ML estimates for possibly hypothetical materials (not simulated directly)

Formula, Space group, System, Method, Remark, Result
rhombohedral In2Cs2AsS2, R-3m, -, ML-optB86b-vdW, -, E_f -0.79 eV/atom
"Sr2Nb2O7 (010) (Cmc21) on top of NaTmS2 (10-14) (R-3m), fit 2", -, -, ML-r²SCAN+rVV10 with HSE06 band edges, 4f levels left out, Ev(Sr2Nb2O7) - Ev(NaTmS2) -2.69 eV
interface between Be (0001) and Ta2C (0001), -, -, ML-r²SCAN+rVV10, this method failed a lab check, separation work 4.74 J/m2
monoclinic RbCuY2O6, P21/c, "(010) slab, from the bulk band edges", ML-r²SCAN+U, -, ionization potential 5.41 eV
rhombohedral GaSiClO6, R-3m, at 300 K, ML-r²SCAN+rVV10, -, lattice thermal conductivity κ_pure of isotopically pure material 9.3 W m⁻¹ K⁻¹
interface of SiGe (Ge fraction 0.78125) with SiSn (Sn fraction 0.5) on Si0.5Ge0.5(001), -, -, ML-HSE06 with spin–orbit coupling, this method failed a lab check, Ev(Si0.21875Ge0.78125) - Ev(Si0.5Sn0.5) -0.13 eV
cubic GaMgRb2, F-43m, -, ML-r2SCAN, -, electron-phonon resistivity at 300 K 56 μΩ-cm
hexagonal NbKO2, P63/mmc, H interstitial, ML-HSE06, further charges may be stable, (+1/0) level relative to the valence band maximum 1.19 eV
interface of YGa0.75Sc0.25O3 with LaAl0.75Ga0.25O3 on YGa0.75Sc0.25O3(001), -, -, an ML model of a dielectric-dependent hybrid with spin–orbit coupling, this method failed a lab check, Ev(YGa0.75Sc0.25O3) - Ev(LaAl0.75Ga0.25O3) -0.16 eV
interface of LaGaO3 with BaSn0.25Ti0.75O3 on LSAT(001), -, -, an ML model of a dielectric-dependent hybrid with spin–orbit coupling, this method failed a lab check, Ec(BaSn0.25Ti0.75O3) - Ec(LaGaO3) -2.20 eV
LiLa2SbS5, Pnma, O on Sb's site, ML-r²SCAN with HSE06 band edges, further charges may be stable, (0/-1) level relative to the valence band maximum 0.54 eV
tetragonal zinc thioaluminate (ZnAl2S4), I-4, (100) slab, ML-r2SCAN, -, ionization potential 6.60 eV
glassy Ti12.9Hf12.2Al9.8O65, -, -, ML-r²SCAN+rVV10, a learned potential made the glass, density 5.97 g cm⁻³
HfTe3 (001) (P21/m) on an InGa3N4 (010) (Cm) [wurtzite (11-20)] substrate, -, -, ML-r²SCAN+rVV10 with HSE06 band edges, this method failed a lab check, barrier height ΦBn 1.41 eV
monoclinic In3Mg2Ba, C2/m, -, ML-r2SCAN, -, estimated band gap 0.00 eV
LaTiBiPbO6, Pnma, -, ML-r2SCAN, -, αV/3 at room temperature 8.9 ppm/K
monoclinic V4Mg3O13, C2/c, "(100) slab, from the bulk band edges", ML-HSE06, -, ionization potential 9.42 eV
La3CoSbS7, P63, -, ML-r2SCAN, -, effective mass of electrons 5.8 mₑ
monoclinic GaCuBaP2, C2/m, C at the P position, ML-HSE06, further charges may be stable, (0/-1) level relative to the valence band maximum 0.03 eV
cubic Rh3PdB, Pm-3m, (310) slab, ML-r2SCAN, -, NH3 adsorption energy (r2SCAN) -1.16 eV
triclinic C14H11N3O5, P-1, (010) slab, ML-r²SCAN+rVV10, -, surface energy γ 0.14 J/m2
monoclinic Se2S, C2, H interstitial, "an ML model of the study of a defect (r²SCAN+rVV10, against HSE06's band edges)", further charges may be stable, "defect formation energy (DFE) with EF at the center of the band gap, under defect-favoring growth conditions 1.49 eV"
LiZnP, P4/nmm, "Li vacancy, in the growth that favours it most", ML-r²SCAN with HSE06 band edges, further charges may be stable, formation energy (EF = Eg/2) -0.12 eV
"glassy Si–Sc–Ta–Al–O–N (21.2 at.% Si, 8.4 at.% Sc, 5.1 at.% Ta, 1.8 at.% Al, 48.8 at.% O and 14.6 at.% N)", -, -, an ML model of a learned potential, -, density 3.66 g cm⁻³